Estimates for ideal, clean interfaces

- FePt (100) [P4/mmm] deposited on Nb₂O₅ (100) [C2/c]: ML-estimated r2SCAN+rVV10 (remark: this method failed a lab check: work of separation) ideal work of separation (W_sep) 1.74 J/m²
- W (110) [Im3̄m] deposited on CdSe (110) [F4̄3m]: ML-estimated r2SCAN+rVV10 (remark: this method failed a lab check: work of separation) ideal work of separation (W_sep) 1.91 J/m²